Estimates from a network trained on simulations for known or invented materials:

amorphous Si23.6Al12B5.8O28.1N30.5 / ML-r2SCAN meta-GGA (remark: a learned potential made the glass) / static dielectric constant: 7.2
amorphous Hf59Y41 oxynitride with 30% N / ML-r2SCAN meta-GGA (remark: a learned potential made the glass) / static dielectric constant: 22
amorphous Se-Sb-As (29 at.% Sb and 4 at.% As, balance Se) / ML-r2SCAN meta-GGA (remark: a learned potential made the glass) / static dielectric constant: 23
amorphous Se-Sn (28 at.% Sn, balance Se) / ML-r2SCAN meta-GGA (remark: a learned potential made the glass) / static dielectric constant: 14
amorphous In-Zn-Ga-Si-O (cation ratio In:Zn:Ga:Si = 40:36:14:10) / ML-r2SCAN meta-GGA (remark: a learned potential made the glass) / static dielectric constant: 13
amorphous Se-Si-Te-Ge (30 at.% Si, 26 at.% Te and 11 at.% Ge, balance Se) / ML-r2SCAN meta-GGA (remark: a learned potential made the glass) / static dielectric constant: 9
amorphous Nb51La23Ti14Si12 oxide / ML-r2SCAN meta-GGA (remark: a learned potential made the glass) / static dielectric constant: 21
amorphous Hf-Mg-O (cation ratio Hf:Mg = 76:24) / ML-r2SCAN meta-GGA (remark: a learned potential made the glass) / static dielectric constant: 18
amorphous Zr oxynitride with 30% N / ML-r2SCAN meta-GGA (remark: a learned potential made the glass) / static dielectric constant: 28
amorphous Sn-W-Si-Ga-O (cation ratio Sn:W:Si:Ga = 43:24:18:15) / ML-r2SCAN meta-GGA (remark: a learned potential made the glass) / static dielectric constant: 10
amorphous Mo35Zr30La18Mg17 oxide / ML-r2SCAN meta-GGA (remark: a learned potential made the glass) / static dielectric constant: 18
amorphous In48Ga42Zn10 oxide / ML-r2SCAN meta-GGA (remark: a learned potential made the glass) / static dielectric constant: 14